Estimates for ideal, clean interfaces

1. orthorhombic Nb3B4(101)/monoclinic TaS3(10-1): ML-predicted r²SCAN+rVV10 W_sep 2.27 J/m^2
2. cubic BaF2(111)/low-temperature CrI3(0001): ML-predicted r²SCAN+rVV10 W_sep 0.21 J/m^2
3. R-3m Bi(01-12) on I4/mcm W5Si3(110): ML-predicted r²SCAN+rVV10 W_sep 2.2 J/m^2
4. pyrochlore Bi2Ru2O7(111)/trigonal Hf2N2S(0001): ML-predicted r²SCAN+rVV10 (remark: this method failed a lab check: work of separation) W_sep 2.46 J/m^2
5. hexagonal MnTe(10-10)/tetragonal CdZnTe2(100) [zincblende (110)]: ML-predicted r²SCAN+rVV10 W_sep 0.27 J/m^2
6. film of Sc(0001) on rutile-structured SiO2(100): ML-predicted r²SCAN+rVV10 (remark: this method failed a lab check: a work of adhesion's change between two substrates) W_sep 2.06 J/m^2
7. tetragonal ZnF2(101)/cubic PbSe(110): ML-predicted r²SCAN+rVV10 W_sep 0.48 J/m^2
8. rhombohedral InF3(01-12)/cubic Ge(110): ML-predicted r²SCAN+rVV10 W_sep 1.16 J/m^2
9. body-centered cubic Ta(110)/hexagonal BaAgSb(10-10): ML-predicted r²SCAN+rVV10 (remark: this method failed a lab check: work of separation) W_sep 1.47 J/m^2
10. Pnma Ru2Si(010) on R-3m RbHoSe2(10-14): ML-predicted r²SCAN+rVV10 (remark: this method failed a lab check: work of separation) W_sep 1.25 J/m^2
11. rhombohedral Al2O3(0001)/tetragonal LaCuOSe(101): ML-predicted r²SCAN+rVV10 W_sep 1.78 J/m^2
12. rhombohedral LiPb(11-20)/orthorhombic MoGe2(101): ML-predicted r²SCAN+rVV10 W_sep 1.62 J/m^2
13. orthorhombic CaAg(001)/rhombohedral RbTmO2(10-11): ML-predicted r²SCAN+rVV10 (remark: this method failed a lab check: work of separation) W_sep 1.01 J/m^2
14. orthorhombic WTe2(001)/hexagonal LaGa2(10-12): ML-predicted r²SCAN+rVV10 W_sep 1.02 J/m^2
15. C54 RuAl2(111)/tetragonal Sr4As2O(001): ML-predicted r²SCAN+rVV10 W_sep 1.45 J/m^2
16. P-6m2 WN(10-12) on P63/mmc NiSb(10-11): ML-predicted r²SCAN+rVV10 W_sep 3.42 J/m^2
17. hexagonal NbSi2(0001)/half-Heusler LiAlSi(100): ML-predicted r²SCAN+rVV10 (remark: this method failed a lab check: work of separation) W_sep 2.45 J/m^2
18. hexagonal Hf5Si3(10-10)/tetragonal VNi3(101): ML-predicted r²SCAN+rVV10 W_sep 5.17 J/m^2
19. film of AgMg(110) on YOF(0001): ML-predicted r²SCAN+rVV10 (remark: this method failed a lab check: a work of adhesion's change between two substrates) W_sep 0.59 J/m^2
20. Sr(111) on Sc-ended ScB2(11−21) (aluminium diboride structure): ML-predicted r²SCAN+rVV10 (remark: this method has passed no lab check, and failed one on pairs that react) W_sep 1.13 J/m^2
21. cubic MgAu(111)/hexagonal Nb2AlC(0001): ML-predicted r²SCAN+rVV10 W_sep 3.23 J/m^2
22. MgCu2-type HfMo2(111)/cubic Fe(100): ML-predicted r²SCAN+rVV10 W_sep 4.53 J/m^2
23. hexagonal Ti2GaC(0001)/L12 VRh3(100): ML-predicted r²SCAN+rVV10 W_sep 5.52 J/m^2
24. fluorite-type PtIn2(111)/cubic CuBr(110): ML-predicted r²SCAN+rVV10 (remark: this method failed a lab check: work of separation) W_sep 0.73 J/m^2
25. orthorhombic TiGe2(010)/cubic Mg2Ge(110): ML-predicted r²SCAN+rVV10 (remark: this method failed a lab check: work of separation) W_sep 1.4 J/m^2
26. film of CuAu(101) on CaF2(110): ML-predicted r²SCAN+rVV10 (remark: this method failed a lab check: a work of adhesion's change between two substrates) W_sep 0.52 J/m^2
27. Cu3Au-type VIr3(111)/hexagonal close-packed Lu(0001): ML-predicted r²SCAN+rVV10 W_sep 4.58 J/m^2
28. tetragonal Ta3B2(100)/zircon-type HfSiO4(100): ML-predicted r²SCAN+rVV10 (remark: this method failed a lab check: work of separation) W_sep 1.95 J/m^2
29. NaCl-type KI(100)/trigonal SrZn2P2(0001): ML-predicted r²SCAN+rVV10 W_sep 0.36 J/m^2
30. tetragonal Pt2Si(100)/tetragonal BaTe3(101): ML-predicted r²SCAN+rVV10 (remark: this method failed a lab check: work of separation) W_sep 1.22 J/m^2
31. Cmc21 HfGeTe4(010) on Cc Cu2GeSe3(010): ML-predicted r²SCAN+rVV10 W_sep 0.33 J/m^2
32. tetragonal Co2B(101)/hexagonal Sm(0001): ML-predicted r²SCAN+rVV10 W_sep 3.65 J/m^2